About these data: all values are estimated by a machine-learned model of the named method and are neither calculated nor measured. Some random noise has been added.

Density functional theory with ML-predicted r2SCAN puts the interfacial work of separation (both surfaces relaxed, impurity retained by the one that binds it more strongly) for Au (111) bonded to VSi2 (0001) (C40 type) with 1.3e15 zirconium atoms per square centimetre in between (remark: not checked against measurements) at 3.3 J/m2.
The entry for the RuAl (110)/MoB (112) (α-MoB type) interface with 2.6 atoms of boron per square nanometre (remark: this method has passed no lab check, and failed one on pairs that react) records the ML-predicted r2SCAN+rVV10 relaxed separation energy per unit area as 4.4 J/m2.
In the case of the Ba (110)/MoC (10-10) (tungsten carbide type) junction incorporating hydrogen at a dose of 7.5e14 cm^-2 (remark: not checked against measurements), the film-substrate work of separation (including relaxation, with the impurity remaining on the surface where it is more stable) from ML-predicted r2SCAN is 1.27 J/m2.
Turning to Pd (001) on Y2SiO5 (-111) (X2 oxyorthosilicate type) with chromium at an areal density of 6.6 nm^-2 where the two meet (remark: not checked against measurements), the ML-predicted r2SCAN relaxed work of separation (impurity left on the energetically preferred surface) amounts to 1.3 J/m2.
With the ML-predicted r2SCAN functional, the impurity-modified work of separation for the TiN (001)/LaPO4 (010) (monazite type) stack with titanium at a coverage of 1/2 ML between the layers (remark: not checked against measurements) works out to 0.81 J/m2.
Turning to the In (101)/NbB (010) (CrB type) interface with phosphorus at 2.6 atoms per nm² (remark: not checked against measurements), the ML-predicted r2SCAN work of separation (relaxed separated slabs minus the joined interface, per unit area, with the impurity on its preferred side) amounts to about 1.5 J/m2.
This section concerns Cr (110) deposited over 1/2 ML of carbon on YSi (111) (CrB type) (remark: not checked against measurements), whose work of adhesion (energy per area to part the interface into relaxed surfaces, leaving the impurity where the energy is lower) in ML-predicted r2SCAN is 2.8 J/m2.
The ML-predicted r2SCAN data give the relaxed work of separation (impurity left on the energetically preferred surface) for a layer of Sn (100) on a substrate of Ta-terminated TaB2 (0001) (aluminium diboride type) with chlorine at 7.1 atoms per nm² sandwiched between them (remark: not checked against measurements) as 0.06 J/m2.
When the Pt (111)/CeO2 (111) (fluorite type) interface with sulfur at 0.46 monolayer coverage (remark: not checked against measurements) is treated with ML-predicted r2SCAN, the interfacial work of separation (both surfaces relaxed, impurity retained by the one that binds it more strongly) is 0.39 J/m2.
Our ML-predicted r2SCAN estimate of the relaxed work of adhesion for the Ta (110)-on-Sr-terminated SrHfO3 (101) (orthorhombic perovskite type) interface carrying zirconium impurities at 7.5e14 cm⁻² (remark: not checked against measurements) is about 1.70 J/m2.
The predicted work of separation (relaxed separated slabs minus the joined interface, per unit area, with the impurity on its preferred side) for Pd-terminated PdCoO2 (0001) (delafossite type) covered first with 9.7e14 atoms/cm² of oxygen and then with Pt (001) (remark: not checked against measurements), using ML-predicted r2SCAN, is about 2.5 J/m2.
The entry for the TiN (001)/NbB (010) (CrB type) interface with 7.2 nitrogen atoms per square nanometre (remark: this method has passed no lab check, and failed one on pairs that react) records the ML-predicted r2SCAN+rVV10 film-substrate work of separation (including relaxation, with the impurity remaining on the surface where it is more stable) as 1.32 J/m2.
ML-predicted r2SCAN+rVV10 | Y2Si2O7 (110) (thortveitite type) covered first with carbon impurities at 1.3e15 cm⁻² and then with Mo (110) (remark: this method failed a lab check: a work of adhesion's change between two substrates) | work of separation | 0.4 J/m2
When RuAl (110) deposited over titanium at a coverage of 0.75 ML on SrHfO3 (001) (orthorhombic perovskite type) (remark: not checked against measurements) is treated with ML-predicted r2SCAN, the impurity-modified work of separation is about 1.8 J/m2.
If ML-predicted r2SCAN is used for an interface holding oxygen at a coverage of 1.43 ML between Tl (0001) and B-terminated TaB2 (0001) (aluminium diboride type) (remark: not checked against measurements), the resulting relaxed separation work is 0.5 J/m2.
